Estimated by a model fitted to DFT

hexagonal MnTe(0001) on orthorhombic Sr2PdO3(001)
functional: estimated r2SCAN+rVV10
work of separation: 0.41 J/m2

Pm-3m TiRu(100) on R-3m HgIn(11-20)
functional: estimated r2SCAN+rVV10
work of separation: 3.17 J/m2

t-ZrO2(001) on monoclinic HfZrO4(001) [ferroelectric hafnia (100)]
functional: estimated r2SCAN+rVV10
work of separation: 3.43 J/m2

MoN(0001) with a Rh(001) overlayer
functional: estimated r2SCAN+rVV10
remark: this method has passed no lab check, and failed one on pairs that react
work of separation: 3.88 J/m2

cubic Laves phase NdMg2(111) on D0a Cu3Al(100)
functional: estimated r2SCAN+rVV10
work of separation: 2.4 J/m2

Fm-3m NiSi2(110) on Pnma Ca3AsN(100)
functional: estimated r2SCAN+rVV10
remark: this method failed a lab check: work of separation
work of separation: 1.02 J/m2

I-4 Ni3P(110) on P63/mmc Ti(10-10)
functional: estimated r2SCAN+rVV10
work of separation: 4.32 J/m2

P-6m2 WN(0001) on Cmcm Pd3Te2(010)
functional: estimated r2SCAN+rVV10
work of separation: 2.99 J/m2

cubic LaS(100) on cubic HfW2(100)
functional: estimated r2SCAN+rVV10
work of separation: 2.16 J/m2

C2/m NbAs2(10-1) on Fm-3m NiSi2(110)
functional: estimated r2SCAN+rVV10
work of separation: 1.28 J/m2

cubic Fe(100) on hexagonal BaAg5(0001)
functional: estimated r2SCAN+rVV10
work of separation: 2.02 J/m2

cubic ZrMo2(111) on orthorhombic Fe3C(110)
functional: estimated r2SCAN+rVV10
work of separation: 4.79 J/m2

Pnma IrGe(001) on P6322 Ni3N(10-11)
functional: estimated r2SCAN+rVV10
work of separation: 3.78 J/m2

cubic ZrRh3(100) on orthorhombic Ru5Si3(110)
functional: estimated r2SCAN+rVV10
work of separation: 4.43 J/m2

Pnma PdSi(101) on I4/mmm TiH2(101)
functional: estimated r2SCAN+rVV10
work of separation: 1.97 J/m2

tetragonal CuAl2(211) on cubic RuAl(110)
functional: estimated r2SCAN+rVV10
work of separation: 4.16 J/m2

Fm-3m TiN(100) on Fm-3m K2O(111)
functional: estimated r2SCAN+rVV10
remark: this method failed a lab check: work of separation
work of separation: 0.33 J/m2

cubic YPd3(110) on tetragonal NbTe4(100)
functional: estimated r2SCAN+rVV10
work of separation: 1.77 J/m2

body-centered cubic W(111) on D019 Ti3Al(10-10)
functional: estimated r2SCAN+rVV10
work of separation: 5.08 J/m2

hexagonal YCu5(11-21) on trigonal AlPO4(0001)
functional: estimated r2SCAN+rVV10
remark: this method failed a lab check: work of separation
work of separation: 1.93 J/m2

cubic TiN(100) on orthorhombic Ca2Si(100)
functional: estimated r2SCAN+rVV10
remark: this method failed a lab check: work of separation
work of separation: 0.73 J/m2

cubic NiAl(111) on body-centered cubic Ta(110)
functional: estimated r2SCAN+rVV10
work of separation: 4.31 J/m2

monoclinic TaSe3(10-1) on hexagonal PdTe(0001)
functional: estimated r2SCAN+rVV10
work of separation: 0.44 J/m2

rhombohedral MgAl2Se4(0001) on trigonal Tm2O2S(0001)
functional: estimated r2SCAN+rVV10
work of separation: 0.41 J/m2